Properties predicted by machine learning.

At the ML-r2SCAN+rVV10 with HSE06 band edges level, a NiPS3(001) (C2/m)/OsAl2(110) (I4/mmm) heterostructure shows a valence band offset (NiPS3 relative to OsAl2) of -1.57 eV.
According to ML-r2SCAN meta-GGA, the Sr5Ge3/AlN(0001) metal-semiconductor junction has a specific interfacial energy of 1.62 J/m^2.
According to ML-r2SCAN meta-GGA, the EuSi2/Si(111) metal-semiconductor junction, with interfacial P has a specific interfacial energy of 0.37 J/m^2.
At the ML-r2SCAN+rVV10 level, ZrInI2 [P4/mmm] shows an estimated energy gap of 0.00 eV.